These calculated values have been blurred a little, so none is exact

{"formula": "4H-SiC", "case": "first-neighbour pair formed by As occupying one Si site and B occupying one C site", "xc": "approximate HSE06", "binding energy for E_F pinned at mid-gap [eV]": 1.37}
{"formula": "molybdenite (MoS2)", "sg": "P63/mmc", "case": "single Cl atom replacing S next to a single C atom replacing S", "xc": "approximate HSE06", "binding energy at E_F = mid-gap [eV]": 0.64}